the Si$_{0.59375}$Ge$_{0.28125}$Sn$_{0.125}$–Hg$_{0.3125}$Zn$_{0.6875}$S$_{0.0625}$Se$_{0.9375}$ heterointerface on a (110) Si$_{0.46875}$Ge$_{0.53125}$ substrate was studied in ML-HSE06+SOC (remark: this method failed a lab check), where its valence-band edge of Si$_{0.59375}$Ge$_{0.28125}$Sn$_{0.125}$ above that of Hg$_{0.3125}$Zn$_{0.6875}$S$_{0.0625}$Se$_{0.9375}$ equals 0.78 eV. Within ML-DFT-HSE06, TiY$_3$O$_6$ (space group Cmc2$_1$) is found to have an ε$_{inf}$ of 4.00. Within ML-DFT-HSE06, Cs3HSe (space group Pm-3m) is found to have a predicted band gap E$_g$ of 3.16 eV. An interstitial H atom ($\mathrm{H_{i}}$) in CdAg$_2$O$_4$ (space group I4$_1$/a) was studied in ML-DD-RSH-CAM (remark: further charges may be stable), where its donor level (+1/0) above E$_v$ equals 2.03 eV. P4/mmm TaRu(101) on F-43m AlSb(110) was studied in ML-r2SCAN+rVV10 (remark: this method failed a lab check), where its separation work equals 2.33 J/m². Within ML-HSE06+SOC, Si0.03125Ge0.96875/In0.125Al0.875P on Al0.6875Ga0.3125P(110) (remark: this method failed a lab check) is found to have a valence-band edge of Si$_{0.03125}$Ge$_{0.96875}$ above that of In$_{0.125}$Al$_{0.875}$P of 1.78 eV. Within ML-DFT-r2SCAN, a dilute Ti solute in Sn (space group Im-3m) is found to have a solution energy E$_{sol}$ (elemental solute reference) of 0.48 eV. Zr$_{12}$Pb$_{16}$AgGe$_3$O$_{48}$ (1-11) (space group P1) was studied in ML-DFT-r2SCAN, where its surface energy σ equals 0.97 J/m².